the crystalline Hf₃NbC₄/amorphous hafnium silicate interface was studied in ML-r²SCAN (remark: a learned potential made the glass), where its unrelaxed work of separation equals 1.24 J/m². Within ML-r2SCAN with HSE06's shift, amorphous Al45La44Si11 oxynitride with 25% N (remark: a learned potential made the glass; this method failed a lab check) is found to have an estimated optical band gap (Tauc) of 4.14 eV. Within ML-r²SCAN, trigonal CsS₆Sb₂Sc (P312) is found to have a high-frequency dielectric constant ε∞ (r2SCAN) of 5.55. NiAs-type rhodium monotelluride (101̄0) on a tetragonal silver gallium sulfide (101) substrate was studied in ML-r2SCAN+rVV10 with HSE06 band edges (remark: this method failed a lab check), where its ΦBn equals 1.21 eV. Within ML-r2SCAN+rVV10 with HSE06 band edges, Fm-3m Rh(111) on P63/mmc MoS2(0001) (remark: this method failed a lab check) is found to have a ΦBn of 0.69 eV. the lanthanum gallate (120)/zinc(0001) interface was studied in ML-r2SCAN+rVV10 with HSE06 band edges, where its ΦBn equals 2.02 eV. Within ML-PBEsol, the (0001) surface of Zn3AuO (P63) is found to have a work function φ of 4.93 eV. Co in dilute solid solution in cubic Cu (copper) (Pm3̄n) was studied in ML-r²SCAN, where its heat of solution with respect to the pure elemental solute equals 0.53 eV. monoclinic Al₅P₃Te₃ (100) (Cc) was studied in ML-r²SCAN, where its surface energy per unit area equals 0.59 J/m². Zr₅Pb₃ on O-terminated diamond(001) was studied in ML-r2SCAN with HSE06 band edges (remark: this method failed a lab check), where its ΦBn equals 3.05 eV. A neutral Ge vacancy in GaGe2Si4As (C2/m) (Ge-rich) was studied in ML-r²SCAN, where its E_f equals 2.98 eV. the nickel monoaluminide (110)–single-layer bismuth oxychloride interface was studied in ML-r2SCAN+rVV10 with HSE06 band edges (remark: this method failed a lab check), where its ΦBn equals -0.01 eV. MnPS₃ in bilayer form was studied in ML-r2SCAN+rVV10 (remark: this method failed a lab check), where its separation energy per unit area equals 0.247 J/m². Within ML-r2SCAN+rVV10, I4/mmm Ba4As2O(001) on Fm-3m Cu(111), fit 3 (remark: this method failed a lab check) is found to have a work of separation per unit area of 1.28 J/m². Within ML-HSE06, trigonal Hf₃O₈Si (011̄1) (P3₂21) (from the bulk band edges) is found to have an ionization potential (IP) of 8.56 eV. Within ML-r2SCAN+rVV10, amorphous Ga44Ca42Hf14 oxide (remark: a learned potential made the glass) is found to have a ΔEf of -2.79 eV per atom.